# Predictions of a model fitted to DFT for real and hypothetical materials (not calculations)

With ML-r2SCAN with HSE06 band edges, we obtain for germanium-site aluminum in GeMg6O8 [Fm-3m, No. 225] (in the growth that favours it most) (remark: further charges may be stable) a formation energy with Fermi level in mid gap of 0.06 eV. Calculations on the Al2C3N6(0001) surface [R-3c, No. 167] (from the bulk band edges) with ML-r2SCAN yield an ionization potential of 7.44 eV. With ML-r2SCAN, we obtain for PdSn3 on a c-BN(001) substrate an interface energy of 4.64 J/m². With ML-r2SCAN+U, we obtain for the magnesium metavanadate(310) surface [C2/c, No. 15] a surface energy of 0.59 J/m². Calculations on Nb3Au on an AlSb(110) substrate with ML-r2SCAN with HSE06 band edges (remark: this method failed a lab check) yield an electron barrier of 0.86 eV. With ML-r2SCAN+rVV10, we obtain for Ge4InKSe10 [I-4, No. 82] a bulk modulus of 14.5 GPa. With ML-r2SCAN, we obtain for Y3Al on amorphous HfSiO4 with 4.5 O/nm² between them (remark: a learned potential made the glass; this method failed a lab check) an effective work function of 3.70 eV. Calculations on the GeIrY2(001) surface [P2_1/m, No. 11] with ML-r2SCAN+rVV10 yield a surface energy of 1.21 J/m². Calculations on I6InNaRb [P1, No. 1] with ML-HSE06 yield a predicted band gap of 1.88 eV. Calculations on the interchange of one P atom and one Ge atom in Ba5Ge4P8Sr15 [P1, No. 1] (charge: 0) with ML-r2SCAN yield an energy to exchange two nearby atoms of 0.04 eV. With ML-r2SCAN, we obtain for Os3SiTi2 [P6_3/mmc, No. 194] a bulk modulus of 261 GPa. With ML-r2SCAN, we obtain for the (111) surface of Fe2ScB2 [Cmmm] a work function of 4.31 eV.